formula	space group	system	functional	remark	result
B7H12N2O6	P21	-	ML-HSE06	-	estimated band gap 6.50 eV
orthorhombic BaYAlO4	Pnma, no. 62	-	an ML model of a calculation of effective masses (r2SCAN on HSE06's structure, without spin-orbit coupling)	-	mean hole mass 2.64 mₑ
NaSbO(O2)	C2/m	-	ML-r2SCANh	-	electronic permittivity 2.96
Ag host with Ga solute at T = 600 K	-	-	ML-r²SCAN	-	free energy of segregation to grain boundaries -0.19 eV
In in Ir at 600 K	-	-	ML-r²SCAN	-	free energy of segregation to grain boundaries -0.80 eV
monoclinic PbGe3Se4	Pm, no. 6	(001) surface, from the bulk band edges	ML-HSE06	-	ionization energy 4.74 eV
Cu3Au(111)/Ta2O5(111)	-	-	ML-r2SCAN+rVV10 with HSE06 band edges	-	electron barrier 1.12 eV
glassy Zn-Ga-O (cation ratio Zn:Ga = 83:17)	-	-	ML-r²SCAN	a learned potential made the glass	static dielectric constant 12.0
BaMn(SeS3)2	C2/c	-	ML-HSE06	-	electronic permittivity 7.71
trigonal TiMnGaC	P-3m1, no. 164	(0001) surface	an ML model of the study of adsorption in HSE06 (starting from r2SCAN's structures)	-	adsorption energy of H by HSE06 -1.18 eV
monoclinic C10H6O4	P2_1/c, no. 14	-	ML-HSE06 with spin-orbit coupling where it matters, over all directions	-	electron effective mass 3.3 electron masses
cubic Tb6ThSe8	Fm-3m, no. 225	-	ML-r²SCAN	-	phonon-limited resistivity at 300 K 39.9 μΩ cm
trigonal Sr2BeSe3	P-3m1, no. 164	-	ML-r2SCAN and r2SCAN+rVV10	-	electronic permittivity 4.90
cubic TiZnIrAl	F-43m, no. 216	-	ML-HSE06	-	electronic permittivity 22.9
Zn4HfN4	C2/c	-	ML-r2SCAN+rVV10	-	bulk modulus 143 GPa
bilayer NbOsS4	-	-	ML-r2SCAN+rVV10	this method failed a lab check	work of separation 0.370 J/m²
Tl2PuF6	C2/m	-	ML-r2SCAN+rVV10	-	electron effective mass 28 electron masses
LiScBeP2	P3m1	Be migration by the vacancy mechanism, charge: 2, path: the easiest	ML-HSE06 on a learned potential's paths	-	migration barrier 1.44 eV
tetragonal Sr3Ca3Al4Cu4C14	I4mm, no. 107	-	ML-r²SCAN	-	plasma frequency 2.41 eV
monoclinic CH5O3V	P2_1/c, no. 14	-	ML-r2SCAN+rVV10	-	estimated band gap 3.26 eV
tetragonal BaAuF4	I4/mcm, no. 140	(411) surface	ML-r²SCAN	-	surface energy 0.38 J/m²
V	P63/mmc	dilute Ge solute	ML-r²SCAN	-	heat of solution from its element -1.36 eV
triclinic Cs4HfMg2ZrS8	P-1, no. 2	-	ML-r2SCAN+rVV10	-	formation energy -1.73 eV per atom
Zn2Ta2O7	Fd-3m	-	ML-r²SCAN	-	estimated band gap 2.90 eV